Estimated by a model fitted to DFT

Compound; Symmetry; System; Functional; Remark; (0/-1) charge transition level above the VBM [eV]
α-quartz SiO₂; P3₂21; complex of a Zn dopant on a Si site and an O self-interstitial (Zn_{Si}–Oᵢ); surrogate HSE06; shallow levels aren't counted; 2.07